Machine-learning estimates, not calculations

Co (space group P63/mmc), Cd migration by the vacancy mechanism, hcp, on Co's site, paired with a vacancy of Co
functional: surrogate DFT (r2SCAN)
migration barrier: 0.96 eV

tetragonal OSn, defect pair of a K-for-Sn substitution and the Li interstitial
functional: ML-hybrid DFT (HSE06)
binding energy (positive if they attract) (K_Sn(-1) + Li_i(+1) → K_Sn–Li_i(0)): 0.37 eV

zircon (O<sub>4</sub>SiZr), defect pair of a F-for-O substitution and the F interstitial
functional: estimated hybrid DFT (HSE06)
binding energy (positive if they attract) (F_O(+1) + F_i(+1) → F_O–F_i(+2)): 0.05 eV

BeO (space group P6<sub>3</sub>mc), interstitial Sb diffusion, wurtzite, q=-1
functional: estimated hybrid DFT (HSE06)
migration barrier: 1.49 eV

wurtzite AlN (space group P63mc), Sn on Al's site next to Zr on Al's site
functional: ML-hybrid DFT (HSE06)
remark: shallow levels aren't counted
transition level above valence band (0/-1): 4.63 eV

HfSiO4 (space group I41/amd), Mg on Hf's site next to a vacancy of Si
functional: ML-estimated hybrid DFT (HSE06)
remark: shallow levels aren't counted
transition level below conduction band (0/-2): 5.72 eV

wurtzite GaN (space group P63mc), Si on Ga's site next to interstitial Ni
functional: estimated hybrid DFT (HSE06)
binding energy (positive if they attract) (Fermi level at the valence band's top): -1.25 eV

TeZn (space group F-43m), interstitial N diffusion, zinc-blende, q=-3
functional: estimated DFT (r2SCAN)
migration barrier: 1.37 eV

HfO<sub>4</sub>Zr (space group Pc), defect pair of a La-for-Hf substitution and a Hf-site vacancy, compositionally ordered alloy
functional: surrogate hybrid DFT (HSE06)
binding energy (positive if they attract) (La_Hf(0) + v_Hf(0) → La_Hf–v_Hf(0)): 1.22 eV

monoclinic O<sub>2</sub>Zr, defect pair of a C-for-O substitution and an O interstitial
functional: ML-estimated hybrid DFT (HSE06)
remark: shallow levels aren't counted
transition level above valence band (0/-2): 3.73 eV

2H-MoS2 (space group P63/mmc), Se on S's site next to interstitial Co
functional: surrogate hybrid DFT (HSE06)
binding energy (positive if they attract) (Se_S(0) + Co_i(+1) → Se_S–Co_i(+1)): -0.06 eV

CaF2 (space group Fm-3m), La on Ca's site next to P on F's site
functional: ML-hybrid DFT (HSE06)
remark: shallow levels aren't counted
transition level above valence band (+2/+1): 3.34 eV